ML-r2SCAN meta-GGA predicts that AgFe2S(BS3)2 (space group P21) has a log-log slope of magnetic moment versus volume of 0.60. ML-r2SCAN+U gives Ca2MnAlO6 (space group P21/c) a log-log slope of magnetic moment versus volume of 0.55.